Approximate values from a learned model for materials that may not exist (not simulated directly):

[ML-DFT-r2SCAN] amorphous Ni91Si9 oxide (remark: a learned potential made the glass): static dielectric constant = 11.3